Machine-learning estimates, not calculations

Within estimated r2SCAN+rVV10, B2 TiRe(110) on orthorhombic HfSi<sub>2</sub>(010) is found to have an ideal work of separation (W<sub>sep</sub>) of 5.1 J m-2.

Within estimated r2SCAN+rVV10, P312 SrGeTeO6(11-22) on Fm-3m Mg2Si(111) is found to have an ideal work of separation (W<sub>sep</sub>) of 2 J m-2.

Within estimated r2SCAN+rVV10, hexagonal NbSe<sub>2</sub>(0001) on cubic ScAl<sub>3</sub>(100) is found to have an ideal work of separation (W<sub>sep</sub>) of 1.7 J m-2.

Within estimated r2SCAN+rVV10, spinel ZnRh<sub>2</sub>O<sub>4</sub>(111) on hexagonal perovskite Ba<sub>5</sub>Nb<sub>4</sub>O<sub>15</sub>(0001) is found to have an ideal work of separation (W<sub>sep</sub>) of 2 J m-2.

Within estimated r2SCAN+rVV10, tetragonal MoSi<sub>2</sub>(001) on rhombohedral NaHF<sub>2</sub>(11-20) (remark: this method failed a lab check: work of separation) is found to have an ideal work of separation (W<sub>sep</sub>) of 0.7 J m-2.

fcc Cu(100) on cubic LaMg(100) was studied in estimated r2SCAN+rVV10, where its ideal work of separation (W<sub>sep</sub>) equals 2.3 J m-2.

Within estimated r2SCAN+rVV10, hexagonal TaB<sub>2</sub>(10-12) on rhombohedral KLaO<sub>2</sub>(0001) (remark: this method failed a lab check: work of separation) is found to have an ideal work of separation (W<sub>sep</sub>) of 0.6 J m-2.

γ′-Cu<sub>3</sub>Al(021) on α-BaCu<sub>2</sub>S<sub>2</sub>(100) was studied in estimated r2SCAN+rVV10 (remark: this method failed a lab check: work of separation), where its ideal work of separation (W<sub>sep</sub>) equals 2.1 J m-2.

I4/mmm TiH2(112) on P-4m2 Si3Ge(112) [diamond structure (110)] was studied in estimated r2SCAN+rVV10 (remark: this method failed a lab check: work of separation), where its ideal work of separation (W<sub>sep</sub>) equals 2 J m-2.

Within estimated r2SCAN+rVV10, P63/mmc Re(0001) on Pnma AlO2H(100) (remark: this method failed a lab check: work of separation) is found to have an ideal work of separation (W<sub>sep</sub>) of 0.6 J m-2.

Within estimated r2SCAN+rVV10, orthorhombic Ru<sub>4</sub>Si<sub>3</sub>(001) on InSe(0001) (P6<sub>3</sub>/mmc) (remark: this method failed a lab check: work of separation) is found to have an ideal work of separation (W<sub>sep</sub>) of 0.8 J m-2.

fluorite-type NiSi<sub>2</sub>(111) on rock-salt KH(100) was studied in estimated r2SCAN+rVV10 (remark: this method failed a lab check: work of separation), where its ideal work of separation (W<sub>sep</sub>) equals 0.5 J m-2.

Within estimated r2SCAN+rVV10, cubic Nb<sub>3</sub>Al<sub>2</sub>C(110) on cubic MgTe<sub>2</sub>(110) (remark: this method failed a lab check: work of separation) is found to have an ideal work of separation (W<sub>sep</sub>) of 2.6 J m-2.

trigonal TiS<sub>2</sub>(0001) on trigonal CaI<sub>2</sub>(0001) was studied in estimated r2SCAN+rVV10, where its ideal work of separation (W<sub>sep</sub>) equals 0.2 J m-2.

cubic PtSn<sub>2</sub>(110) on CaCu5-type ThIr<sub>5</sub>(0001) was studied in estimated r2SCAN+rVV10, where its ideal work of separation (W<sub>sep</sub>) equals 3.3 J m-2.

Fm-3m Ag(110) on F-43m GaP(110) was studied in estimated r2SCAN+rVV10 (remark: this method failed a lab check: work of separation), where its ideal work of separation (W<sub>sep</sub>) equals 1.2 J m-2.

Within estimated r2SCAN+rVV10, P4/mbm Ta3B2(100) on P63/mmc Zn(10-10) is found to have an ideal work of separation (W<sub>sep</sub>) of 3.2 J m-2.

Within estimated r2SCAN+rVV10, hexagonal Ru(10-11) on orthorhombic SrCaSn(100) (remark: this method failed a lab check: work of separation) is found to have an ideal work of separation (W<sub>sep</sub>) of 1.8 J m-2.

Within estimated r2SCAN+rVV10, cubic PtSn<sub>2</sub>(110) on cubic DyH<sub>2</sub>(110) is found to have an ideal work of separation (W<sub>sep</sub>) of 1.4 J m-2.

TiSi<sub>2</sub>(111) (Fddd) on L12 HfIr<sub>3</sub>(100) was studied in estimated r2SCAN+rVV10, where its ideal work of separation (W<sub>sep</sub>) equals 5.5 J m-2.

cubic Si(111) on cubic BAs(111)B was studied in estimated r2SCAN+rVV10, where its ideal work of separation (W<sub>sep</sub>) equals 2.4 J m-2.

orthorhombic PtSi(100) on orthorhombic Fe<sub>3</sub>Al<sub>2</sub>Si<sub>4</sub>(001) was studied in estimated r2SCAN+rVV10, where its ideal work of separation (W<sub>sep</sub>) equals 3.9 J m-2.

Ta(110) on GeO2(100) (rutile structure) was studied in estimated r2SCAN+rVV10 (remark: this method failed a lab check: a work of adhesion's change between two substrates), where its separation work equals 4.3 J m-2.

monoclinic MoO<sub>2</sub>(100) on L12 VIr<sub>3</sub>(111) was studied in estimated r2SCAN+rVV10, where its ideal work of separation (W<sub>sep</sub>) equals 2.8 J m-2.